Estimated by a model fitted to DFT

When Fm-3m Al(111) on Pnma BaCl2(100) is calculated with estimated r²SCAN+rVV10 (remark: this method failed a lab check: work of separation), the ideal work of separation is 0.37 J/m².

We ran estimated r²SCAN+rVV10 on R-3m Sr2NBr(10-14) on Immm RbO(011) and found that its ideal work of separation is 0.29 J/m².

We ran estimated r²SCAN+rVV10 on the ytterbium disilicide (11-20) (P6/mmm)/platinum silicide (100) (Pnma) interface and found that its ideal work of separation is 2.37 J/m².

When the aluminum(111) (Fm-3m)/SrBi2O4(100) (C2/m) interface is calculated with estimated r²SCAN+rVV10 (remark: this method failed a lab check: work of separation), the ideal work of separation is 0.53 J/m².